Machine-learning estimates, not calculations

[estimated r2SCAN+rVV10] Sc(0001) on a CdF2(111) (fluorite structure) substrate (remark: this method failed a lab check: a work of adhesion's change between two substrates): ideal work of separation (W_sep) = 3.75 J/m^2
[estimated r2SCAN+rVV10] P-62m Pd2Si(0001) on Fd-3m C(111) (remark: this method failed a lab check: work of separation): separation work = 4.08 J/m^2
[estimated r2SCAN+rVV10] monoclinic TaSe3(001)/fcc Pb(110): separation work = 0.72 J/m^2
[estimated r2SCAN+rVV10] β-W(100)/tetragonal Cu2CdSnS4(001) (remark: this method failed a lab check: work of separation): separation work = 2.88 J/m^2
[estimated r2SCAN+rVV10] anti-Ruddlesden-Popper Ca4P2O(001)/cubic CdTe(110): separation work = 0.72 J/m^2
[estimated r2SCAN+rVV10] cubic SrTl(111)/orthorhombic Cu2GeTe3(121): separation work = 1.95 J/m^2
[estimated r2SCAN+rVV10] Fd-3m HfMo2(100) on P4/nmm WO3(001) (remark: this method failed a lab check: work of separation): separation work = 3.43 J/m^2
[estimated r2SCAN+rVV10] Pt(001) on a LiTaO3(11−20) (lithium niobate structure) substrate (remark: this method failed a lab check: a work of adhesion's change between two substrates): ideal work of separation (W_sep) = 1.22 J/m^2
[estimated r2SCAN+rVV10] In(101) on a B-terminated AlB2(0001) (aluminium diboride structure) substrate (remark: this method has passed no lab check, and failed one on pairs that react): ideal work of separation (W_sep) = 1.38 J/m^2
[estimated r2SCAN+rVV10] trigonal SrMg2Sb2(10-11)/rhombohedral KLaTe2(01-12): separation work = 0.36 J/m^2
[estimated r2SCAN+rVV10] P-31m SrSb2O6(11-20) on Pbcm PbO(100): separation work = 0.47 J/m^2
[estimated r2SCAN+rVV10] cubic La(100)/orthorhombic YGe3(010): separation work = 2.86 J/m^2
[estimated r2SCAN+rVV10] A15 Cr3Si(100)/tetragonal Pd4S(001): separation work = 4.29 J/m^2
[estimated r2SCAN+rVV10] SiO2(101) (P43212)/tetragonal CuInS2(110): separation work = 1.53 J/m^2
[estimated r2SCAN+rVV10] P-6m2 WC(11-20) on Pm-3m ZrIr3(110): separation work = 5.37 J/m^2
[estimated r2SCAN+rVV10] antifluorite Ir2P(100)/tetragonal ZnSiAs2(100) (remark: this method failed a lab check: work of separation): separation work = 3.35 J/m^2
[estimated r2SCAN+rVV10] cubic ThN(111)/rhombohedral Ga2O3(0001) (remark: this method failed a lab check: work of separation): separation work = 2.91 J/m^2
[estimated r2SCAN+rVV10] cubic CoSi(110)/trigonal TiSe2(0001): separation work = 0.67 J/m^2
[estimated r2SCAN+rVV10] D022 NbGa3(001)/cubic NaCl(100) (remark: this method failed a lab check: work of separation): separation work = 0.76 J/m^2
[estimated r2SCAN+rVV10] CrB-type TaB(010)/HfO2(010) (Pbca) (remark: this method failed a lab check: work of separation): separation work = 3.22 J/m^2
[estimated r2SCAN+rVV10] tetragonal CdAs2(110)/orthorhombic CsCuO(110): separation work = 0.84 J/m^2
[estimated r2SCAN+rVV10] fcc Rh(111)/orthorhombic Pd2B(110): separation work = 3.44 J/m^2
[estimated r2SCAN+rVV10] Fm-3m Ni(111) on P63/mmc BaAgSb(10-12) (remark: this method failed a lab check: work of separation): separation work = 1.93 J/m^2
[estimated r2SCAN+rVV10] orthorhombic Fe3Al2Si4(001)/rhombohedral SrSn2As2(0001): separation work = 1.31 J/m^2
[estimated r2SCAN+rVV10] CuPd(110) on TaSi2(10−11) (C40 structure) (remark: this method has passed no lab check, and failed one on pairs that react): ideal work of separation (W_sep) = 3.95 J/m^2
[estimated r2SCAN+rVV10] Mg(0001) on Si3N4(0001) (β-silicon nitride structure) (remark: this method failed its lab check): ideal work of separation (W_sep) = 1.86 J/m^2
[estimated r2SCAN+rVV10] cubic CsH(100)/cubic CsHgF3(100): separation work = 1.95 J/m^2
[estimated r2SCAN+rVV10] P63/mmc Zn(0001) on C2 Ni5Ge3(100): separation work = 2.58 J/m^2
[estimated r2SCAN+rVV10] cubic Cs2TeCl6(111)/rhombohedral BaTiF6(11-20): separation work = 0.24 J/m^2
[estimated r2SCAN+rVV10] TiAl(101) on Sr-ended SrSnO3(010) (orthorhombic perovskite structure) (remark: this method failed a lab check: a work of adhesion's change between two substrates): ideal work of separation (W_sep) = 1.27 J/m^2
[estimated r2SCAN+rVV10] rhombohedral Ni3C(11-23)/hexagonal BN(0001) (remark: this method failed a lab check: work of separation): separation work = 0.57 J/m^2
[estimated r2SCAN+rVV10] R-3 MgPSe3(0001) on R-3 YI3(0001): separation work = 0.18 J/m^2